Estimates from a network trained on simulations for real and hypothetical materials (not first-principles results):

compound	symmetry	method	ratio of bulk to shear moduli (K/G)
NiYB₂	Amm2, no. 38	ML-r2SCAN	1.42
Sr3LaMg2O8	Amm2	ML-r²SCAN+U	1.90
Sc₄Sr₂Ge₃Sb	P4̄m2, no. 115	ML-r2SCAN	1.84
PdNi₂FeN	P4/mmm, no. 123	ML-r2SCAN	2.65
MgScIr2	Fm-3m	ML-r2SCAN	2.06
Ca₃Zr₂P₁₅Pd₁₀	Cmcm, no. 63	ML-r2SCAN	2.46
Sc₄SiTe₂	Cmcm, no. 63	ML-r2SCAN	1.88
Ag₂PtPd₂	R3̄m, no. 166	ML-r2SCAN	3.16
MnTi₆LaBAs₄	P2/m, no. 10	ML-r2SCAN	1.63
Rh₆Cu₁₀Ga₃₁Mn₂Y₃	Cm, no. 8	ML-r2SCAN	2.05
Y₆AsP₃S₂	Fmmm, no. 69	ML-r2SCAN	1.43
HfTiCu4Al2	P4/mmm	ML-r2SCAN	2.26
ScCd₂Cu₄BPd₂Pt	P4/nmm, no. 129	ML-r2SCAN	3.02
Sc₄PbO₆	Cmcm, no. 63	ML-r2SCAN	2.18
IrRh₅W₂	Amm2, no. 38	ML-r2SCAN	2.06
GeGa8	I4/mmm	ML-r2SCAN	7.05
Au₃Rh₅	P4/mmm, no. 123	ML-r2SCAN	2.95
Lu₇SbO₂	Pmmm, no. 47	ML-r2SCAN	1.83
Eu2Pt5Ga4	Fmmm	ML-r2SCAN	2.49
TiSc2Al2	P4/mbm	ML-r2SCAN	1.52
Zn₃SbP₂Ru₆Pt₂	P2/m, no. 10	ML-r²SCAN+rVV10	2.57
AgRb₂P	Immm, no. 71	ML-r²SCAN+rVV10	2.18
Zn₅ScPt₄	P4/mmm, no. 123	ML-r2SCAN	3.02
Pd2AgAl3	P-6m2	ML-r2SCAN	2.74